According to ML-DFT (PBEsol), Ga3Dy5 (I4/mcm) has a phonon-limited resistivity at 300 K of 160 μΩ cm.